However they are worded, all statements below give machine-learned estimates of the named method's results, not calculations or measurements. Some random noise has been added.

Method: ML-HSE06; property: binding energy (drop in energy from two distant neutral defects to one neutral pair); structure: an interstitial Mn atom in the first coordination shell of Hf at a site normally held by Si in SiGe; value: about 0.5 eV.
When an interstitial S atom as a nearest neighbour of a single Al interstitial in germanium (remark: all defects neutral) is treated with ML-HSE06, the pair binding energy is 1.2 eV.
Question: For a vacancy left by a missing Si atom as a nearest neighbour of one Mn atom in place of a host Si atom in SiGe, ordered as zinc blende (the real alloy is random), what is the binding energy (neutral pair relative to its separate neutral parts, positive if bound) in ML-HSE06? Answer: 1.2 eV.
The value we adopt for the ML-HSE06 defect-pair binding energy of a single S atom replacing Si and Sc on a host lattice site side by side in silicon (remark: all defects neutral) is 2.8 eV.
Here the defect-pair binding energy (all species neutral, positive for attraction) for the nearest-neighbour configuration of Br substituting for Ge and an extra Fe atom between lattice sites in SiGe (F-43m) is given by ML-HSE06 as 1.78 eV.
Entry for one Hf atom in an interstitial position attached to a vacancy decorated with two As on adjacent substitutional sites in germanium (remark: all defects neutral): ML-HSE06 binding energy of the added interstitial = 2.9 eV.
The ML-HSE06 value of the neutral-pair binding energy (positive when the pair is more stable than its separate neutral parts) for the Co_i defect and B at a site normally held by Ge in adjacent positions in the Ge lattice is about 1.0 eV.
The binding energy that ML-HSE06 assigns to the first-neighbour pair formed by H substituting for Ge and the Ti interstitial in Ge (Fd-3m) (remark: all defects neutral) is about 2.5 eV.
ML-HSE06 trapping energy (energy released when the neutral cluster binds one more neutral interstitial) for the Ru interstitial trapped by a cluster of one Zn substituted next to a vacancy in Si (Fd-3m): 3.8 eV.
Note that the ML-HSE06 defect binding energy (pair and separate parts all uncharged, positive means bound) for Ge (Fd-3m) with a single Pt interstitial sitting right next to Zr on a host lattice site is 2.2 eV.
Applied to substitutional Be on the Ge site immediately neighbouring the Pt_i defect in germanium, ML-HSE06 gives the pair binding strength (energy by which the neutral pair lies below its separate neutral constituents) as about 1.44 eV.
At the ML-HSE06 level, the neutral binding energy (referenced to the two isolated neutral defects, positive if pairing is favoured) for one Al atom in an interstitial position directly beside vanadium substituting for Ge in Ge (Fd-3m) is 1.86 eV.
In the case of germanium with substitutional Re on the Ge site sitting right next to the Nb_i defect, the neutral-state binding energy from ML-HSE06 is 2.0 eV.
We consider a defect pair in germanium with Sr substituting for Ge next to one P atom in place of a host Ge atom, for which the ML-HSE06 pairing energy (isolated neutral defects minus neutral pair, positive if bound) is 1.71 eV.
Here the neutral-interstitial binding energy for the complex formed when an interstitial Pt atom joins a vacancy decorated with one B on adjacent substitutional sites in germanium is given by ML-HSE06 as about 4.68 eV.
With ML-HSE06, the defect-pair binding energy for W substituting for Si and an interstitial Pd atom on neighbouring sites in silicon (remark: all defects neutral) is about 2.7 eV.
Question: For an interstitial Cr atom trapped by a cluster of four S substituted next to a vacancy in silicon, what is the sequential binding energy (energy with which the preformed neutral cluster holds one further neutral interstitial) in ML-HSE06? Answer: about -0.11 eV.
As for an interstitial Ni atom immediately neighbouring As on the Ge sublattice in SiGe, ordered as zinc blende (the real alloy is random), the defect-pair binding energy (all species neutral, positive for attraction) with ML-HSE06 comes out at 0.0 eV.
